# Machine-learning estimates for known or invented materials (not first-principles results)

ML-r2SCAN meta-GGA run on CaNb2O6 in Pbcn finished: mean linear CTE at 300 K = 7.7 10⁻⁶/K
ML-r2SCAN meta-GGA run on BiZn₃Hf₃ in Fd3̄m finished: mean linear CTE at 300 K = 12.4 10⁻⁶/K
ML-r2SCAN meta-GGA run on MgBaP₄ in P1̄ finished: mean linear CTE at 300 K = 12.6 10⁻⁶/K
ML-r2SCAN+rVV10 run on ordered Mg₀.₅Zn₀.₅S in P4̄m2 finished: mean linear CTE at 300 K = 5.7 10⁻⁶/K